Surrogate-model predictions

At the surrogate r2SCAN+rVV10 level, V(110) on TiAl-ended Ti3AlN(111) (antiperovskite structure) (remark: this method has passed no lab check, and failed one on pairs that react) shows a work of separation of 4.95 J/m².

According to surrogate r2SCAN+rVV10, cubic ErMg(110)/cubic MgPd(110) has a work of separation of 2.4 J/m².

According to surrogate r2SCAN+rVV10, cubic Pb(100)/TiO2(101) [I41/amd] (remark: this method failed a lab check: work of separation) has a work of separation of 0.43 J/m².

At the surrogate r2SCAN+rVV10 level, P63/mmc Ru(10-10) on P6/mmm NbAu2(10-11) shows a work of separation of 4.48 J/m².

According to surrogate r2SCAN+rVV10, rhombohedral Pt2Te3(0001)/hexagonal Re(10-10) has a work of separation of 1.96 J/m².

At the surrogate r2SCAN+rVV10 level, orthorhombic SrGa2Te4(010)/tetragonal HfSiO4(100) shows a work of separation of 0.66 J/m².

According to surrogate r2SCAN+rVV10, orthorhombic CaAg(001)/hexagonal LiO(0001) (remark: this method failed a lab check: work of separation) has a work of separation of 3.7 J/m².

At the surrogate r2SCAN+rVV10 level, cubic Cu(110)/orthorhombic CdUO4(010) (remark: this method failed a lab check: work of separation) shows a work of separation of 1.27 J/m².

At the surrogate r2SCAN+rVV10 level, trigonal ZrS2(0001)/rhombohedral MgPSe3(0001) shows a work of separation of 0.28 J/m².

At the surrogate r2SCAN+rVV10 level, hexagonal Ti3Al(10-10)/cubic NiMnSb(111) shows a work of separation of 3.61 J/m².

According to surrogate r2SCAN+rVV10, cubic LaPb3(110)/cubic TiN(100) has a work of separation of 0.98 J/m².

At the surrogate r2SCAN+rVV10 level, a film of Ca(111) on GeO2(101) (rutile structure) (remark: this method failed a lab check: a work of adhesion's change between two substrates) shows a work of separation of 3.83 J/m².

According to surrogate r2SCAN+rVV10, Pm-3m NdHg(100) on P42/mnm IrO2(101) has a work of separation of 4.73 J/m².

At the surrogate r2SCAN+rVV10 level, Fd-3m LiZn(111) on P63/mmc Nb2AlC(0001) shows a work of separation of 2.59 J/m².

At the surrogate r2SCAN+rVV10 level, cubic HoMg(110)/cubic ZrIr3(100) shows a work of separation of 4.42 J/m².

According to surrogate r2SCAN+rVV10, rhombohedral Ti8C5(0001)/hexagonal Ho(0001) has a work of separation of 3.55 J/m².

According to surrogate r2SCAN+rVV10, I-42d CuInSe2(101) on C2/c Ba2ZnO3(010) has a work of separation of 0.53 J/m².

At the surrogate r2SCAN+rVV10 level, Pd(001) on Ta3N5(110) (pseudobrookite structure) (remark: this method failed its lab check) shows a work of separation of 2.16 J/m².

According to surrogate r2SCAN+rVV10, cubic RuAl(100)/orthorhombic YSi(001) has a work of separation of 4.61 J/m².

According to surrogate r2SCAN+rVV10, hexagonal MnBi(10-10)/cubic ThN(111) has a work of separation of 1.82 J/m².

According to surrogate r2SCAN+rVV10, cubic Co2MnSi(110)/orthorhombic LaRh(010) has a work of separation of 2.53 J/m².

According to surrogate r2SCAN+rVV10, tetragonal Bi2OS2(001)/cubic Na2O(110) has a work of separation of 0.56 J/m².

At the surrogate r2SCAN+rVV10 level, tetragonal MoO2(101)/hexagonal LiPd(10-10) shows a work of separation of 2.27 J/m².

At the surrogate r2SCAN+rVV10 level, orthorhombic VB(010)/hexagonal ScB2(10-11) shows a work of separation of 4.63 J/m².